# Surrogate-model predictions for possibly hypothetical materials

the Zr$_3$Al$_3$C$_5$(0001) [P6$_3$/mmc]/Ta$_2$O$_5$(111) [C2/c] interface was studied in ML-r²SCAN+rVV10 (remark: this method failed a lab check), where its work of separation equals 2.13 J/m².

the RuAl(110) [Pm$\bar{3}$m]/Ru(0001) [P6$_3$/mmc] interface was studied in ML-r²SCAN+rVV10 (remark: this method failed a lab check), where its work of separation equals 5.46 J/m².

Ia-3 Sc2O3(100) on P-4m2 Si3Ge(112) [diamond structure (110)] was studied in ML-r²SCAN+rVV10 (remark: this method failed a lab check), where its work of separation equals 1.66 J/m².

the RbCl(110) [Fm$\bar{3}$m]/W(111) [Pm$\bar{3}$n] interface was studied in ML-r²SCAN+rVV10 (remark: this method failed a lab check), where its work of separation equals 0.91 J/m².

the Pt$_2$B(0001) [P6$_3$/mmc]/Lu$_2$Sn$_2$O$_7$(110) [Fd$\bar{3}$m] interface was studied in ML-r²SCAN+rVV10 (remark: this method failed a lab check), where its work of separation equals 1.25 J/m².

Within ML-r²SCAN+rVV10, the Fe$_4$N(111) [Pm$\bar{3}$m]/SiB$_3$(110) [Imma] interface (remark: this method failed a lab check) is found to have a work of separation of 3.64 J/m².

F-43m CdSe(110) on Pnnm CrB4(101) was studied in ML-r²SCAN+rVV10 (remark: this method failed a lab check), where its work of separation equals 1.16 J/m².

the YCu$_5$(11$\bar{2}$1) [P6/mmm]/K$_2$MgH$_4$(001) [I4/mmm] interface was studied in ML-r²SCAN+rVV10 (remark: this method failed a lab check), where its work of separation equals 0.72 J/m².

the NbIr(100) [P4/mmm]/SrAg$_5$(10$\bar{1}$0) [P6/mmm] interface was studied in ML-r²SCAN+rVV10 (remark: this method failed a lab check), where its work of separation equals 2.97 J/m².

the PbI$_2$(0001) [P6$_3$mc] [4H polytype]/Si(100) [Fd$\bar{3}$m] interface was studied in ML-r²SCAN+rVV10 (remark: this method failed a lab check), where its work of separation equals 0.34 J/m².

the YPt$_3$(100) [Pm$\bar{3}$m]/Ra(100) [Im$\bar{3}$m] interface was studied in ML-r²SCAN+rVV10 (remark: this method failed a lab check), where its work of separation equals 2.65 J/m².

P63/m Nb3Te4(10-10) on I4/mmm Ba3In2O6(001) was studied in ML-r²SCAN+rVV10 (remark: this method failed a lab check), where its work of separation equals 1.21 J/m².

the Mg(10$\bar{1}$1) [P6$_3$/mmc]/SrSnO$_3$(001) [Pnma] interface was studied in ML-r²SCAN+rVV10 (remark: this method failed a lab check), where its work of separation equals 2.72 J/m².

Within ML-r²SCAN+rVV10, Pm-3m KTaO3(110) on Fm-3m NaCl(110), fit 3 (remark: this method failed a lab check) is found to have a work of separation of 0.90 J/m².

the Au(110) [Fm$\bar{3}$m]/Li$_3$TaO$_4$(001) [C2/c] interface was studied in ML-r²SCAN+rVV10 (remark: this method failed a lab check), where its work of separation equals 0.80 J/m².

I4/mmm Ba2ZrS4(001) on Fm-3m CaTe(100) was studied in ML-r²SCAN+rVV10 (remark: this method failed a lab check), where its work of separation equals 0.51 J/m².

Within ML-r²SCAN+rVV10, the CuAl(001) [C2/m]/WSe$_2$(0001) [P6$_3$/mmc] interface (remark: this method failed a lab check) is found to have a work of separation of 0.65 J/m².

the Au(100) [Fm$\bar{3}$m]/Sr$_2$ZnN$_2$(001) [I4/mmm] interface was studied in ML-r²SCAN+rVV10 (remark: this method failed a lab check), where its work of separation equals 1.18 J/m².

Within ML-r²SCAN+rVV10, Pmc21 InGaN2(010) [wurtzite (10-10)] on P-6m2 NbN(10-10) (remark: this method failed a lab check) is found to have a work of separation of 1.61 J/m².

Within ML-r²SCAN+rVV10, the Pb$_3$O$_4$(100) [Pbam]/CaMg$_2$N$_2$(0001) [P$\bar{3}$m1] interface (remark: this method failed a lab check) is found to have a work of separation of 1.02 J/m².

the Zn(0001) [P6$_3$/mmc]/SiGe(110) [F$\bar{4}$3m] interface was studied in ML-r²SCAN+rVV10 (remark: this method failed a lab check), where its work of separation equals 1.35 J/m².

Fm-3m MgO(100) on R-3m RbSmO2(0001) was studied in ML-r²SCAN+rVV10 (remark: this method failed a lab check), where its work of separation equals 0.13 J/m².

the Ti$_2$GaN(0001) [P6$_3$/mmc]/GeTe(100) [Fm$\bar{3}$m] interface was studied in ML-r²SCAN+rVV10 (remark: this method failed a lab check), where its work of separation equals 3.13 J/m².

Within ML-r²SCAN+rVV10, the RuS$_2$(100) [Pa$\bar{3}$]/AgInTe$_2$(001) [I$\bar{4}$2d] interface (remark: this method failed a lab check) is found to have a work of separation of 0.88 J/m².

Within ML-r²SCAN+rVV10, Fd-3m LuIr2(110) on P42/ncm AuI(001) (remark: this method failed a lab check) is found to have a work of separation of 1.36 J/m².

the SrMoO$_4$(001) [I4$_1$/a]/BaAgSb(0001) [P6$_3$/mmc] interface was studied in ML-r²SCAN+rVV10 (remark: this method failed a lab check), where its work of separation equals 0.47 J/m².

Within ML-r²SCAN+rVV10, the CuAlSe$_2$(101) [I$\bar{4}$2d]/MoB(001) [I4$_1$/amd] interface, fit 2 (remark: this method failed a lab check) is found to have a work of separation of 1.33 J/m².

Within ML-r²SCAN+rVV10, the TiSe$_2$(0001) [P$\bar{3}$m1]/Fe(100) [Im$\bar{3}$m] interface (remark: this method failed a lab check) is found to have a work of separation of 1.68 J/m².

Within ML-r²SCAN+rVV10, the TaS$_2$(0001) [P6$_3$/mmc]/Ir(100) [Fm$\bar{3}$m] interface (remark: this method failed a lab check) is found to have a work of separation of 2.25 J/m².

Fm-3m Ca(111) on I-42d CuBS2(110) was studied in ML-r²SCAN+rVV10 (remark: this method failed a lab check), where its work of separation equals 1.70 J/m².

Within ML-r²SCAN+rVV10, Pm-3m TbMg(111) on P4/mmm MnPt(101) (remark: this method failed a lab check) is found to have a work of separation of 2.94 J/m².

Within ML-r²SCAN+rVV10, the Sm(0001) [P6$_3$/mmc]/MgCl$_2$(0001) [P$\bar{3}$m1] interface (remark: this method failed a lab check) is found to have a work of separation of 0.29 J/m².